1. erbium monosulfide/germanium(111) stack: ML-DFT-r2SCAN interface energy per unit area 0.40 J m⁻²
2. crystalline lutetium/amorphous hafnium oxide interface, with 4.5 interfacial O atoms per nm²: ML-DFT-r2SCAN (remark: a learned potential made the glass; this method failed a lab check) gate electrode EWF 3.37 eV
3. HfGa$_2$Sr$_3$O$_8$ (space group #164): ML-DFT-r2SCAN predicted VBM–CBM gap 4.09 eV
4. AlGePTe (space group R3m): ML-r2SCAN+rVV10 modulus of rigidity (G) 21.3 GPa